Surrogate-model predictions

According to estimated r²SCAN+rVV10, a film of Sn(101) [I4_1/amd] on Na(100) [Im-3m] has a work of separation per unit area of 1 J/m².

According to estimated r²SCAN+rVV10, a film of Re(10-11) [P6_3/mmc] on ScGe2(010) [Cmcm] has a work of separation per unit area of 4.6 J/m².

At the estimated r²SCAN+rVV10 level, Pnnm FeAs2(010) on C2/c BiO2(100) shows a work of separation per unit area of 1.5 J/m².

According to estimated r²SCAN+rVV10, a film of CoSi(100) [P2_13] on YN(100) [Fm-3m] (remark: this method failed a lab check: work of separation) has a work of separation per unit area of 1.6 J/m².

At the estimated r²SCAN+rVV10 level, C2/m Sr2Ru3O10(10-1) on I-42d CuGaS2(101) (remark: this method failed a lab check: work of separation) shows a work of separation per unit area of 0.9 J/m².

At the estimated r²SCAN+rVV10 level, a film of CuAu(110) [P4/mmm] on La(111) [Fm-3m] shows a work of separation per unit area of 2.8 J/m².

At the estimated r²SCAN+rVV10 level, La(111) on LiF(110) (rock salt structure) (remark: this method failed a lab check: a work of adhesion's change between two substrates) shows an interface separation energy of 0.7 J/m².

According to estimated r²SCAN+rVV10, a film of CuMnAs(001) [P4/nmm] on BaHI(001) [P4/nmm] (remark: this method failed a lab check: work of separation) has a work of separation per unit area of 0.4 J/m².

At the estimated r²SCAN+rVV10 level, Pmn21 TaIrTe4(001) on Fm-3m Ag(111) shows a work of separation per unit area of 0.9 J/m².

According to estimated r²SCAN+rVV10, a film of PdTe(0001) [P6_3/mmc] on Nd(0001) [P6_3/mmc] has a work of separation per unit area of 2.9 J/m².

According to estimated r²SCAN+rVV10, Pm-3m MgPd(110) on Im-3m Ra(100) has a work of separation per unit area of 1.2 J/m².

According to estimated r²SCAN+rVV10, a film of ScSb(100) [Fm-3m] on CoSi(100) [P2_13] has a work of separation per unit area of 1.7 J/m².

According to estimated r²SCAN+rVV10, a film of IrO2(110) [P4_2/mnm] on Ag2SiS3(001) [P2_1/c] (remark: this method failed a lab check: work of separation) has a work of separation per unit area of 0.9 J/m².

At the estimated r²SCAN+rVV10 level, a film of HfSi(210) [Pnma] on In2O3(100) [Ia-3] (remark: this method failed a lab check: work of separation) shows a work of separation per unit area of 2.2 J/m².

According to estimated r²SCAN+rVV10, Fddd TiSi2(010) on P6/mmm SrPd5(10-10) has a work of separation per unit area of 4.2 J/m².

At the estimated r²SCAN+rVV10 level, a film of ThGe(100) [Fm-3m] on ScRh3(100) [Pm-3m] shows a work of separation per unit area of 4 J/m².